# A fitted model's guesses for known or invented materials (not calculations)

ML-r2SCAN+rVV10 with HSE06 band edges gives the hexagonal WB₂(0001)/cubic BaZrO₃(100) contact (remark: this method failed a lab check) an n-type SBH of 1.14 eV.
ML-r2SCAN+rVV10 with HSE06 band edges gives I4/mmm In(101) on I4/mmm K2HgO2(110) (remark: this method failed a lab check) an n-type SBH of 0.53 eV.
ML-r2SCAN+rVV10 with HSE06 band edges gives the cubic YP(100)/tetragonal BaTiO₃(100) contact (remark: this method failed a lab check) an n-type SBH of 0.24 eV.
ML-r2SCAN+rVV10 with HSE06 band edges gives the fcc Pd(100)/orthorhombic Bi₂GeO₅(100) contact, coincidence cell 2 (remark: this method failed a lab check) an n-type SBH of 0.97 eV.
ML-r2SCAN+rVV10 with HSE06 band edges gives the tetragonal HfSiS(001)/cubic GaAs(110) contact (remark: this method failed a lab check) an n-type SBH of 0.81 eV.
ML-r2SCAN+rVV10 with HSE06 band edges gives the cubic LaH₂(110)/trigonal La₂O₃(011̄1) contact (remark: this method failed a lab check) an n-type SBH of 1.04 eV.
ML-r2SCAN+rVV10 with HSE06 band edges predicts that the rock-salt HoS(100)/rhombohedral ZnTiO₃(0001) contact (remark: this method failed a lab check; 4f levels left out) has an n-type SBH of 0.42 eV.
ML-r2SCAN+rVV10 with HSE06 band edges predicts that the orthorhombic LaRh(010)/orthorhombic BeSiN₂(010) contact (remark: this method failed a lab check) has an n-type SBH of 3.50 eV.
ML-r2SCAN+rVV10 with HSE06 band edges gives the tetragonal TiAl₃(001)/cubic LiBr(100) contact (remark: this method failed a lab check) an n-type SBH of 2.22 eV.
ML-r2SCAN+rVV10 with HSE06 band edges predicts that the cubic LaNi₂(100)/trirutile MgSb₂O₆(101) contact (remark: this method failed a lab check) has an n-type SBH of -0.30 eV.
ML-r2SCAN+rVV10 with HSE06 band edges predicts that C2/m Ni3Sn4(001) on Cm AlGa3N4(010) [wurtzite (11-20)] (remark: this method failed a lab check) has an n-type SBH of 1.54 eV.
ML-r2SCAN+rVV10 with HSE06 band edges predicts that the hexagonal NbSi₂(101̄0)/rhombohedral B₆P(011̄2) contact (remark: this method failed a lab check) has an n-type SBH of 1.32 eV.
ML-r2SCAN+rVV10 with HSE06 band edges gives P-3m1 Ag2F(01-11) on Ia-3 Ho2O3(110) (remark: this method failed a lab check; 4f levels left out) an n-type SBH of 3.13 eV.
ML-r2SCAN+rVV10 with HSE06 band edges predicts that the tetragonal CoGa₃(001)/cubic CuBr(110) contact (remark: this method failed a lab check) has an n-type SBH of 1.25 eV.
ML-r2SCAN+rVV10 with HSE06 band edges predicts that the cubic TaN(100)/trigonal Mg₄Ta₂O₉(0001) contact (remark: this method failed a lab check) has an n-type SBH of 1.12 eV.
ML-r2SCAN+rVV10 with HSE06 band edges gives the tetragonal MoSi₂(001)/tetragonal CdSnAs₂(101) contact (remark: this method failed a lab check) an n-type SBH of -0.12 eV.
ML-r2SCAN+rVV10 with HSE06 band edges gives the orthorhombic Cr₃C₂(001)/orthorhombic AlGaN₂(010) [wurtzite (10-10)] contact (remark: this method failed a lab check) an n-type SBH of 1.81 eV.
ML-r2SCAN+rVV10 with HSE06 band edges predicts that P-6m2 NbN(10-10) on I4/mmm K2MgH4(001) (remark: this method failed a lab check) has an n-type SBH of 4.11 eV.
ML-r2SCAN+rVV10 with HSE06 band edges predicts that the cubic TaC(100)/sillenite Bi₁₂SiO₂₀(100) contact (remark: this method failed a lab check) has an n-type SBH of 0.58 eV.
ML-r2SCAN+rVV10 with HSE06 band edges gives the rhombohedral Bi(011̄2)/orthorhombic RuGa₂(010) contact (remark: this method failed a lab check) an n-type SBH of 0.82 eV.
ML-r2SCAN+rVV10 with HSE06 band edges gives the orthorhombic Ir₃Si₄(100)/γ-AgI(111)B contact (remark: this method failed a lab check) an n-type SBH of 1.04 eV.
ML-r2SCAN+rVV10 with HSE06 band edges predicts that the hexagonal MoC(101̄0)/orthorhombic BaPdS₂(110) contact (remark: this method failed a lab check) has an n-type SBH of 0.31 eV.
ML-r2SCAN+rVV10 with HSE06 band edges gives the orthorhombic CuTe(001)/tetragonal GeO₂(100) contact, coincidence cell 3 (remark: this method failed a lab check) an n-type SBH of -0.06 eV.
ML-r2SCAN+rVV10 with HSE06 band edges predicts that the hexagonal Ti₂InN(0001)/cubic Li₂AgSb(110) contact (remark: this method failed a lab check) has an n-type SBH of 0.60 eV.